1. Ca3Ni2Pt7 (R-3m): ML-r²SCAN daylight through a 10 nm film 24 %
2. a-As<sub>19</sub>Te<sub>47</sub>Se<sub>34</sub>: ML-r²SCAN+rVV10 (remark: a learned potential made the glass) mean bond length 2.61 Å